Properties predicted by machine learning for possibly hypothetical materials (not first-principles results):

Calculations on PtGa13Sc3Sr3 (P-3m1, No. 164) with ML-DFT-r2SCAN yield a longitudinal sound velocity of 4.47 km/s.
Calculations on Sc6TeS3 (P2_1/m, No. 11) with ML-DFT-r2SCAN yield a longitudinal sound velocity of 5.78 km/s.